Estimates, from a fitted model

LiSrF3 displays an ML-estimated C_12 of 36.8 GPa.
CrFeCo displays an ML-estimated C_12 of 177 GPa.